Estimated by a model fitted to DFT

ML-estimated HSE06 predicts that Y on the Ge sublattice and Be on the Ge sublattice on neighbouring sites in quartz-type GeO2 (remark: shallow levels aren't counted) has a +1/0 level below the conduction band minimum of 4.05 eV.

estimated HSE06 gives the Sr-on-Zn substitution in the first coordination shell of the O vacancy in crystalline InGaZnO4, with Ga and Zn ordered in rows (remark: shallow levels aren't counted) a thermodynamic charge transition level (+2/0) from the valence band of 2.57 eV.

ML-HSE06 hybrid DFT gives an oxygen interstitial complexed with vanadium in an interstitial position in Hf1 O2 (space group Pca2₁) a binding energy (positive if they attract) (O_i(-2) + vanadium_i(0) → O_i–vanadium_i(-2)) of 0.4 eV.

ML-HSE06 gives the 1NN complex of the Mg-on-Sn substitution with In occupying one Sn site in rutile SnO2 a complex binding energy, In_Sn(0) + Mg_Sn(+1) → In_Sn–Mg_Sn(+1) of 0.95 eV.

ML-predicted HSE06 predicts that the Ag_Si substitutional defect directly beside a single Ag atom replacing Si in silicon has a reaction energy gain for Ag_Si(-1) + Ag_Si(-1) → Ag_Si–Ag_Si(-2) of 1.55 eV.

surrogate HSE06 predicts that a nearest-neighbor pair of a C interstitial and a Mn_Sr substitution in tetragonal SrTiO3 (space group I4/mcm) (remark: shallow levels aren't counted) has a thermodynamic charge transition level (+1/0) from the valence band of 2.73 eV.

surrogate HSE06 gives a complex of Al at a Zr site and Ba in place of one Zr atom in monoclinic ZrO2 (space group P21/c) a fixed-charge binding energy for Al_Zr(-1) + Ba_Zr(-2) → Al_Zr–Ba_Zr(-3) of 0.57 eV.

ML-HSE06 gives a complex of the F_N substitutional defect and Hf on the Ga sublattice at nearest-neighbour separation in wurtzite GaN (space group P63mc) an energy released by the reaction F_N(0) + Hf_Ga(+1) → F_N–Hf_Ga(+1) of 0.52 eV.

estimated HSE06 predicts that Re substituting for Mo next to Ta at a Mo site in bulk 2H-MoS2 has a binding energy (positive if they attract) (between neutral defects) of 1.37 eV.

surrogate HSE06 gives an extra O atom between lattice sites immediately neighbouring substitutional Na on the C site in 4H-SiC (remark: shallow levels aren't counted) an energy of the -1/-2 transition above the valence band top of 2.64 eV.

ML-estimated HSE06 gives S at a site normally held by O and the F_i defect on neighbouring sites in α-Al2O3 (space group R-3c) a binding energy (positive if they attract) (Fermi level at mid-gap) of 0.43 eV.

surrogate HSE06 gives Sn on Ge's site next to Zr on Si's site in zinc-blende SiGe (an ordered alloy) a binding energy (positive if they attract) (Fermi level at the valence band's top) of 0.07 eV.

ML-HSE06 gives the Zr_B-V_B complex in bulk hexagonal BN a stabilization energy of the pair in Zr_B(+1) + v_B(0) → Zr_B–v_B(+1) of 3.26 eV.

ML-HSE06 gives the C_O-N_O complex in β-Ga2O3 (remark: shallow levels aren't counted) a distance of the +1/-1 level below the conduction band of 1.15 eV.

estimated HSE06 gives Cu at an O site next to Fe substituting for Cu in cuprite Cu2O a binding energy (positive if they attract) (between neutral defects) of 1.58 eV.

estimated HSE06 gives a P atom occupying an O site next to Sr at an In site in bixbyite In2O3 a pair binding energy (P_O(+1) + Sr_In(-1) → P_O–Sr_In(0)) of 0.59 eV.